ML-r²SCAN gives Ba$_{3}$MgO$_{4}$ in R$\bar{3}$c, #167 a maximum IR mode intensity of 1225 km/mol.
ML-r2SCAN and HSE06 gives BaSr3F12 in P622 a maximum IR mode intensity of 1054 km/mol.
ML-r²SCAN gives Sr$_{2}$MgTeO$_{6}$ in P2$_{1}$/c, #14 a maximum IR mode intensity of 785 km/mol.
ML-r²SCAN gives BaHfFeTe$_{2}$O$_{9}$ in R$\bar{3}$, #148 a maximum IR mode intensity of 3390 km/mol.